Machine-learning estimates for possibly hypothetical materials:

We ran ML-r2SCAN on Au₂CuSc₃ (P4/mmm) and found that its elastic stiffness constant C13 is 89 GPa. We ran ML-r2SCAN on Ga₄Sc₃Si₄ (Immm) and found that its elastic stiffness constant C13 is 60 GPa. We ran ML-r2SCAN on W₃Rh₅Ir₄Ga₆Ti₂ (P4/mmm) and found that its elastic stiffness constant C13 is 197 GPa. When AuNi₂La₂P (P-6m2) is calculated with ML-r2SCAN, the elastic stiffness constant C13 is 73 GPa. When Mg₂Ni₂B₂Mo₃C₂N₂ (P4mm) is calculated with ML-r2SCAN, the elastic stiffness constant C13 is 134 GPa. When SrNiSe₂O₈ (R-3) is calculated with ML-r2SCAN+U, the elastic stiffness constant C13 is 40 GPa. When MgBa₂Sb (Amm2) is calculated with ML-r2SCAN+rVV10, the elastic stiffness constant C13 is 13 GPa. We ran ML-r2SCAN on IrTl₁₄Dy₂Eu₂ (Pnma) and found that its elastic stiffness constant C13 is 33 GPa. We ran ML-r2SCAN on Pd₃Ru₂Ge₂ (R3m) and found that its elastic stiffness constant C13 is 140 GPa. When AuAgNi₁₀Nb₄Ti₄ (R3) is calculated with ML-r2SCAN, the elastic stiffness constant C13 is 134 GPa. When Co₃Ni (Cmmm) is calculated with ML-r2SCAN, the elastic stiffness constant C13 is 148 GPa. When AuPt₂CdO₆ (Cmmm) is calculated with ML-r2SCAN, the elastic stiffness constant C13 is 133 GPa. When Ru₄MoVNb₆ (I4/mmm) is calculated with ML-r2SCAN, the elastic stiffness constant C13 is 159 GPa. We ran ML-r2SCAN on K₂O₃ (Fdd2) and found that its elastic stiffness constant C13 is 18 GPa. When Rh₃NbTi₂ (P4/mmm) is calculated with ML-r2SCAN, the elastic stiffness constant C13 is 170 GPa. When AlInVHf (P4mm) is calculated with ML-r2SCAN, the elastic stiffness constant C13 is 74 GPa.